Rough figures, taken from calculations and perturbed at random.

Here the band offset CBM(Ag2O) − CBM(K2PdCl6) for K2PdCl6(110) [Fm-3m] with an Ag2O(110) [Pn-3m] overlayer is given by approximate r2SCAN+rVV10 with HSE06 band edges as 0.3 eV.
If you need the complex binding energy for (Hf_La–O_i)^{-1} formed from Hf_La^{+1} + O_i^{-2} (energy released on pairing) for the (Hf_La + O_i) complex in A-type La2O3, approximate HSE06 gives 1.21 eV.
In approximate r2SCAN, the (-1/-2) CTL above the VBM associated with the (C_N + Mg_Si) complex in β-N4Si3 (P63/m) (remark: C_N–Mg_Si can rearrange into a lower defect) is about 1.7 eV.
According to approximate PBE0, the (+2/0) CTL above the VBM for C on O's site next to interstitial F in monoclinic ZrO2 (P21/c) (remark: C_O–F_i(+2) can rearrange into a lower defect; C_O–F_i(0) can rearrange into a lower defect; the host may rearrange around C_O–F_i(0); C_O–F_i can rearrange into a lower defect) equals about 2.96 eV.
What does approximate r2SCAN give for the three-dimensional migration energy of Cu migration by the interstitial mechanism in Sc2O3 (Ia-3, bixbyite, charge +1)? about 0.17 eV.
[approximate r2SCAN] The migration energy along [0 0 1] for vanadium diffusing interstitially in zircon-type HfO4Si (doubly positive, unpaired electrons: 3) is about 1.6 eV.
